1. PdN$_2$O$_2$ in P-62c, No. 190: ML-HSE06 predicted band-gap energy 3.17 eV